Machine-learning estimates for materials that may not exist.

## Ta6NbPdS in P4/nmm, no. 129
ML-r²SCAN results
remark: without LO-TO splitting
highest zone-center phonon: 297 cm⁻¹

## RaSiO3 in C2/c, no. 15
ML-r²SCAN results
remark: without LO-TO splitting
highest zone-center phonon: 1081 cm⁻¹

## Sr2HfO4 in Pbca, no. 61
ML-r²SCAN results
remark: without LO-TO splitting
highest zone-center phonon: 736 cm⁻¹

## La2TbLuSe6 in Pnma, no. 62
ML-r2SCAN+rVV10 results
remark: without LO-TO splitting
highest zone-center phonon: 222 cm⁻¹

## gadolinium niobate in C2/c, no. 15
ML-r²SCAN results
remark: without LO-TO splitting
highest zone-center phonon: 800 cm⁻¹

## Ho2CaGeO6 in P21/c, no. 14
ML-HSE results
remark: without LO-TO splitting
highest zone-center phonon: 696 cm⁻¹

## Sr6Ca3Ga2As16 in Pmmm
ML-r2SCAN+rVV10 results
remark: without LO-TO splitting
highest zone-center phonon: 276 cm⁻¹

## Zr7Nb5Ge3C3 in P4/nmm, no. 129
ML-r²SCAN results
remark: without LO-TO splitting
highest zone-center phonon: 608 cm⁻¹

## KNiAlF6 in Imma
ML-r2SCAN+U results
remark: without LO-TO splitting
highest zone-center phonon: 684 cm⁻¹

## K4V2O5Se2 in C2/m, no. 12
ML-r²SCAN results
remark: without LO-TO splitting
highest zone-center phonon: 976 cm⁻¹

## Ba2SrFe9Ni3O21 in P4/mmm, no. 123
ML-r2SCAN+U results
remark: without LO-TO splitting
highest zone-center phonon: 662 cm⁻¹

## C8HCsN4O2 in P-1, no. 2
ML-r2SCAN+rVV10 results
remark: without LO-TO splitting
highest zone-center phonon: 3083 cm⁻¹

## Al6OF11 in Cm
ML-r2SCAN+U results
remark: without LO-TO splitting
highest zone-center phonon: 805 cm⁻¹

## K2YbMgB4As4 in P4212, no. 90
ML-r2SCAN+rVV10 results
remark: without LO-TO splitting
highest zone-center phonon: 896 cm⁻¹

## RbAuTe in Pmma, no. 51
ML-r²SCAN results
remark: without LO-TO splitting
highest zone-center phonon: 196 cm⁻¹

## CsBe2VF8 in R-3, no. 148
ML-r2SCAN+U results
remark: without LO-TO splitting
highest zone-center phonon: 913 cm⁻¹

## Fe5ZnSb3 in P63/mcm, no. 193
ML-r²SCAN results
remark: without LO-TO splitting
highest zone-center phonon: 279 cm⁻¹

## FeScTaO5 in P63/mmc, no. 194
ML-r2SCAN+U results
remark: without LO-TO splitting
highest zone-center phonon: 850 cm⁻¹

## Ge4TeSe3 in R3m, no. 160
ML-r²SCAN results
remark: without LO-TO splitting
highest zone-center phonon: 192 cm⁻¹

## AuBe3N2H6S in P-1, no. 2
ML-r2SCAN+rVV10 results
remark: without LO-TO splitting
highest zone-center phonon: 3550 cm⁻¹

## Lu2O2Te in I4/mmm, no. 139
ML-r²SCAN results
remark: without LO-TO splitting
highest zone-center phonon: 533 cm⁻¹

## La3InSiTe7 in P63
ML-r2SCAN+rVV10 results
remark: without LO-TO splitting
highest zone-center phonon: 354 cm⁻¹

## Sn2TeBr2 in P-3m1, no. 164
ML-HSEsol results
remark: without LO-TO splitting
highest zone-center phonon: 145 cm⁻¹

## chlorosodalite (Na4Al3Si3O12Cl)
ML-r²SCAN results
remark: without LO-TO splitting
highest zone-center phonon: 1077 cm⁻¹

## lutetium borate in P63/m, no. 176
ML-HSE results
remark: without LO-TO splitting
highest zone-center phonon: 1324 cm⁻¹

## La7Ce8Nd13O46 in P4122, no. 91
ML-r²SCAN results
remark: without LO-TO splitting
highest zone-center phonon: 612 cm⁻¹

## CoIn2SeO8 in Cmmm, no. 65
ML-r2SCAN+U results
remark: without LO-TO splitting
highest zone-center phonon: 768 cm⁻¹

## CsH3As2O6 in P-1, no. 2
ML-r²SCAN results
remark: without LO-TO splitting
highest zone-center phonon: 3121 cm⁻¹

## Sr5Ge3Te3W4O32 in P-1
ML-r²SCAN results
remark: without LO-TO splitting
highest zone-center phonon: 881 cm⁻¹

## VFeSi2 in P21, no. 4
ML-r²SCAN results
remark: without LO-TO splitting
highest zone-center phonon: 473 cm⁻¹

## Rb3Y3Nb5BWO23 in P63, no. 173
ML-r²SCAN results
remark: without LO-TO splitting
highest zone-center phonon: 1107 cm⁻¹

## Be2CdTe3 in Cc, no. 9
ML-r2SCANh results
remark: without LO-TO splitting
highest zone-center phonon: 479 cm⁻¹